These calculated values have been blurred a little, so none is exact

HfZrO4 (Pc), Y on Zr's site next to a vacancy of O, an ordered alloy; approximate HSE06; energy of the 0/-1 transition above the valence band top 4.54 eV
h-BN (P63/mmc), carbon replacing a nitrogen atom next to magnesium replacing a boron atom; approximate HSE06 (remark: C_N–Mg_B(-1) has rearranged away from the named sites); transition level above valence band (0/-1) 2.51 eV
α-Al2O3, germanium atom occupying an aluminum site; approximate HSE06; ε(+1/-1) − E_V 6.24 eV
bixbyite In2O3, nearest-neighbor pair of a H interstitial and C substituting for O; approximate HSE06 (remark: C_O–H_i(+7) may not be converged; the host may rearrange around C_O–H_i(+5); C_O–H_i(+5) may not be converged); location of ε(+7/+5) above the valence band edge 0.87 eV
2H-WSe2, V_W defect and the Mo_W substitutional defect side by side; approximate HSE06; energy of the 0/-1 transition above the valence band top 0.37 eV
monoclinic HfO2 (P21/c), Al on Hf's site next to Nb on Hf's site; approximate HSE06; 0/-1 level, VBM-referenced 4.17 eV
wurtzite GaN (P63mc), nearest-neighbour pair of Be occupying one Ga site and the N vacancy; approximate HSE06; ε(+2/0) referenced to the valence band edge 1.01 eV
rock-salt MgO, B on Mg's site next to Sc on Mg's site; approximate HSE06; energy of the +1/0 transition above the valence band top 5.63 eV
InGaZnO4 (P2/m), single Zn atom replacing Ga directly beside substitutional N on the O site, an ordered alloy; approximate HSE06 (remark: the host may rearrange around N_O–Zn_Ga(+2)); thermodynamic +2/-1 level above the valence band 1.61 eV